Surrogate-model predictions for materials that may not exist (not first-principles results)

Within an ML model of a dielectric-dependent hybrid + SOC, the interface of KNbO3 with Ba0.5Ca0.5Zr0.25Hf0.75O3, (001) orientation, at the in-plane lattice constant of SrTiO3 (remark: this method failed a lab check) is found to have an electron barrier from the first layer into the second of 2.68 eV.

an a-Al0.5B0.5O0.6N0.6 gate dielectric on AlGaAs2 was studied in ML-r2SCAN with hybrid band edges (remark: a learned potential made the glass; this method failed a lab check), where its electron barrier equals 1.86 eV.

The Ti_Al defect in CdAlSbTe (R3m, rhombohedral) was studied in ML-DD-RSH-CAM (remark: further charges may be stable), where its transition level above valence band (0/-1) equals 1.16 eV.

Within ML-HSE06 + SOC, GaP0.0625Sb0.9375/GaSb on In0.1875Al0.8125As0.5Sb0.5(001) (remark: this method failed a lab check) is found to have an electron barrier from the first layer into the second of 0.07 eV.

Ca16Zn8Ag3Sb (Cmmm, orthorhombic) was studied in ML-r2SCAN, where its estimated band gap equals 0.00 eV.

Within ML-r2SCAN+rVV10, Na3Ge2CeS6 (C2/m, monoclinic) is found to have a formation energy of -1.20 eV per atom.

Within ML-r2SCAN+rVV10, ReFeO4F2 (P31) is found to have an estimated band gap of 2.02 eV.

tetragonal AlInP2(100) [zincblende (110)] covered by bcc V(110) was studied in ML-r2SCAN+rVV10 with HSE06 band edges (remark: this method failed a lab check), where its electron barrier equals 0.71 eV.

In0.32Ge0.29Ga0.21Zn0.18O1.555 glass was studied in ML-r2SCAN with HSE06's shift (remark: a learned potential made the glass; this method failed a lab check), where its estimated Tauc gap equals 2.79 eV.

Within ML-r2SCAN0, Na3CdCu3GeTe7 (P-1, triclinic) (remark: without LO-TO splitting) is found to have a highest zone-center phonon frequency of 244 cm⁻¹.

AlSiOxNy glass (Al:Si = 60:40, O:N = 79:21) was studied in an ML model of a learned potential, where its density equals 2.78 g/cm³.

VPt2 on CdSe(000-1) was studied in ML-r2SCAN, where its interface energy equals 1.16 J/m².

Within ML-HSE06, Cs3InS3 (C2/c) is found to have an estimated band gap of 3.47 eV.

The (010) surface of Y7Al2Se2 (Imm2) was studied in ML-r2SCAN, where its work function equals 3.22 eV.

Within ML-r2SCAN, crystalline Ni3Pt on amorphous ZrO2 with 2 O/nm² between them (remark: a learned potential made the glass; this method failed a lab check) is found to have an effective work function of 5.01 eV.

Within an ML model of a dielectric-dependent hybrid + SOC, the interface of La0.5Y0.5ScO3 with Ba0.5Sr0.5Zr0.25Ti0.75O3, (001) orientation, at the in-plane lattice constant of KTaO3 (remark: this method failed a lab check) is found to have a hole barrier from the first layer into the second of -0.11 eV.